# Predictions of a model fitted to DFT for possibly hypothetical materials

Crystal; Symmetry; System; Theory; Remark; Result
junction between BiAl0.75Sc0.25O3 and Na0.5Ag0.5TaO3 (substrate: SrTiO3(001)); -; -; an ML model of a dielectric-dependent hybrid + spin-orbit coupling; this method failed a lab check; hole barrier from the first layer into the second 0.20 eV
monoclinic CrSbH₁₀C₇S₆; P2₁; -; ML-HSE06; -; estimated band gap 2.87 eV
monoclinic As₃Mg₂PSi₂; P2₁/c; -; ML-r2SCAN; -; mean lattice thermal conductivity with one isotope of each element at 300 K by the Boltzmann equation in r2SCAN 12.2 W/(m K)
triclinic AgCsLa₄Li₂S₄Se₄; P1; (101̄) facet; ML-r2SCAN; -; surface energy 0.47 J/m2
monoclinic Ba₂DyNbO₆ (barium dysprosium niobate); P2₁/c; (001) facet; ML-r2SCAN; -; surface energy 1.08 J/m2
amorphous As8Se61Si31; -; -; ML-r²SCAN+rVV10; a learned potential made the glass; Young's modulus 13.4 GPa
AuAlS2; R-3m; (10-11) surface, from the bulk band edges; ML-HSE06; -; ionization energy 6.35 eV
monoclinic Bi₃Er₃Na₆S₄Te₈; C2/m; (601̄) facet; ML-r²SCAN+rVV10; -; surface energy 0.45 J/m2
tetragonal BeCu₂S₄Si; I4̄2m; magnesium replacing copper, optimal growth conditions for forming the defect; ML-r²SCAN with HSE06 band edges; further charges may be stable; formation energy with Fermi level in mid gap 1.42 eV
orthorhombic GaHf₂LuPt₃Sn₂; C222₁; (101) facet; ML-r2SCAN; -; surface energy 1.73 J/m2
1L-Sb₂Te₃ contacted by WSi₂ (110); -; -; ML-r²SCAN+rVV10 with HSE06 band edges; this method failed a lab check; electron barrier -0.22 eV
amorphous (BaO)₀.₆₇₄(CaO)₀.₂(P₂O₅)₀.₀₅₃(TiO₂)₀.₀₇₄; -; -; ML-r²SCAN+rVV10; a learned potential made the glass; Young's modulus 44.6 GPa
orthorhombic NaH₂PO₄·2H₂O; P2₁2₁2₁; -; ML-r2SCAN; -; static dielectric constant 5.00
orthorhombic CuNaS; Pnma; -; ML-HSE06+D3; -; formation energy -0.76 eV/atom
trigonal CaF₆Mg₂; P3̄1m; temperature: 300; ML-r2SCAN; -; mean lattice thermal conductivity with one isotope of each element at 300 K by the Boltzmann equation in r2SCAN 8.6 W/(m K)
tetragonal Ni₂Si₂Zr; P4/nmm; -; ML-r2SCAN; -; bulk modulus 185 GPa